Estimates, from a fitted model

Columns: ML-estimated highest phonon frequency [cm⁻¹]; ML-estimated formation enthalpy [eV/atom]; ML-estimated heat conductivity [W/(m K)]; ML-estimated bulk modulus [GPa]
Cs4Mg2CdCoO6, 662 -1.85 0.97 51
TmTaS4, 402 -1.58 1.94 57
CaZr9N4, 496 -1.20 14.9 138
AlS, 478 -1.22 11.6 31.9
RbGa(NH2)4, 3341 -0.36 2.01 23.5
Mg3LaH3O6, 2700 -2.51 3.45 80
Ga2MgWO6, 799 -2.31 4.76 165
K4TaF9, 575 -3.30 1.02 26.5
Cs2Si2La5, 235 -0.33 0.83 21.2
Zn0.1964Mn0.7856Cr2.006Al0.004O4, 684 -2.33 7.3 201
Rb3Sb1.3As0.7I9 (space group P-3m1), 187 -0.87 0.286 13.0
La2Zr2Se2O5, 601 -3.38 2.99 108
C2Ce2Mn, 678 -0.50 3.44 91
NiReBr9, 331 -0.43 0.82 11.5
La4GeO4Se4, 578 -2.74 1.52 79
CoAs0.01P3.99O11, 1336 -2.24 3.32 47.4
KTaS2O9, 1278 -2.10 2.49 26.2
CsAgS2, 372 -0.67 0.56 17.3
La3WBr3O6, 759 -3.02 1.41 83
Ir3Se4, 260 -0.30 4.73 118
Mn4As0.3P2.7, 424 -0.55 3.52 110
Cs4Zn2Cd3Br14, 232 -1.51 0.401 13.8
SnPtS4, 358 -0.46 11.3 49.1
La2V2SiO10, 1009 -3.15 2.84 114